Estimates for ideal, clean interfaces

- LaOS (201) (Cmce) deposited on SrS (100) (Fm-3m): ML-estimated r²SCAN+rVV10 work of separation 0.69 J/m²
- V3S (110) (I-42m) deposited on K (110) (Im-3m): ML-estimated r²SCAN+rVV10 work of separation 0.79 J/m²
- Tc (10-10) (P63/mmc) deposited on 4H SiC (10-10): ML-estimated r²SCAN+rVV10 (remark: this method failed a lab check: work of separation) work of separation 3.7 J/m²
- In (110) (I4/mmm) deposited on RbSmO2 (10-14) (R-3m): ML-estimated r²SCAN+rVV10 (remark: this method failed a lab check: work of separation) work of separation 0.57 J/m²
- YGa2 (0001) (P6/mmm) deposited on BaO2 (110) (I4/mmm): ML-estimated r²SCAN+rVV10 (remark: this method failed a lab check: work of separation) work of separation 4.64 J/m²
- ZrRh3 (110) (Pm-3m) deposited on KHoS2 (10-14) (R-3m): ML-estimated r²SCAN+rVV10 (remark: this method failed a lab check: work of separation) work of separation 1.86 J/m²
- Im-3m Cr(100) on P-3m1 Ag2F(10-10): ML-estimated r²SCAN+rVV10 work of separation 2.88 J/m²
- TiSi (210) (Pnma) deposited on In (001) (I4/mmm): ML-estimated r²SCAN+rVV10 work of separation 1.49 J/m²
- I41md NbP(001) on C2/m Ni3Sn4(100): ML-estimated r²SCAN+rVV10 work of separation 3.9 J/m²
- I4/mcm Hf2Si(001) on Pm-3m YPt3(100): ML-estimated r²SCAN+rVV10 work of separation 6.14 J/m²
- Nb4AlC3 (0001) (P63/mmc) deposited on Na2S (111) (Fm-3m): ML-estimated r²SCAN+rVV10 (remark: this method failed a lab check: work of separation) work of separation 0.84 J/m²
- CuAl2 (101) (I4/mcm) deposited on HfS3 (001) (P21/m): ML-estimated r²SCAN+rVV10 (remark: this method failed a lab check: work of separation) work of separation 0.77 J/m²
- ZnF2 (101) (P42/mnm) deposited on ZnWO4 (110) (P2/c): ML-estimated r²SCAN+rVV10 work of separation 0.9 J/m²
- P-3m1 SiTe2(0001) on P21/c HfO2(10-1): ML-estimated r²SCAN+rVV10 (remark: this method failed a lab check: work of separation) work of separation 0.45 J/m²
- Fm-3m CoSi2(110) on P-4m2 CdZnTe2(100) [zincblende (110)]: ML-estimated r²SCAN+rVV10 (remark: this method failed a lab check: work of separation) work of separation 1.03 J/m²
- YSi (010) (Cmcm) deposited on ZrTe2 (0001) (P-3m1): ML-estimated r²SCAN+rVV10 work of separation 1.31 J/m²
- Ta2Si (211) (I4/mcm) deposited on B4C (010) (Cm): ML-estimated r²SCAN+rVV10 (remark: this method failed a lab check: work of separation) work of separation 4.76 J/m²
- I4/mcm TiSb2(101) on P4/mmm CuAu(101): ML-estimated r²SCAN+rVV10 work of separation 1.87 J/m²
- NbO (100) (Pm-3m) deposited on MgAl2O4 (100) (Fd-3m): ML-estimated r²SCAN+rVV10 (remark: this method failed a lab check: work of separation) work of separation 2.35 J/m²
- Sc (0001) in contact with TiN (110): ML-estimated r²SCAN+rVV10 (remark: this method has passed no lab check, and failed one on pairs that react) work of separation 4.05 J/m²
- Ru (0001) (P63/mmc) deposited on LaPb3 (100) (Pm-3m): ML-estimated r²SCAN+rVV10 work of separation 2.85 J/m²
- IrO2 (100) (P42/mnm) deposited on CuInTe2 (110) (I-42d): ML-estimated r²SCAN+rVV10 (remark: this method failed a lab check: work of separation) work of separation 1.49 J/m²
- Ni3N (0001) (P6322) deposited on Co2MnSi (111) (Fm-3m): ML-estimated r²SCAN+rVV10 work of separation 4.24 J/m²
- La(111) on B-ended W2B(001) (CuAl2 structure): ML-estimated r²SCAN+rVV10 (remark: this method has passed no lab check, and failed one on pairs that react) work of separation 3.06 J/m²